These calculated values have been blurred a little, so none is exact.

The migration barrier (along [0 0 1]) that approximate r²SCAN assigns to migration of the phosphorus interstitial in ZrSiO4 (zirconium silicate) (I41/amd, No. 141, zircon-type, 1- charge state) is about 0.74 eV.
With approximate HSE06, the binding energy (positive if they attract) (between neutral defects) for the hydrogen interstitial neighboring a substitutional fluorine impurity at the oxygen site (H_i–F_O) in ordered Hf0.5Zr0.5O2 (Pc, No. 7, an ordered alloy) is 2.22 eV.
For the binding energy (positive if they attract) (Fermi level at the conduction band's bottom) for indium on a lattice site neighboring gallium on a lattice site (In_Ge–Ga_Ge) in Ge (germanium), the approximate HSE06 value is -0.7 eV.
For Te_Ge or Te_Si at the Si0.5Ge0.5/Si(001) interface (1.69×10¹⁴ per cm²) (remark: the alloy is an ordered stand-in), we find the approximate r²SCAN segregation energy (from the interior of Si0.5Ge0.5) to be about -0.1 eV.
Next is cubic CdTe (100) on top of cubic RbCl (100), where approximate r2SCAN+rVV10 with HSE06 band edges puts the valence offset (film less substrate) at 2.72 eV.
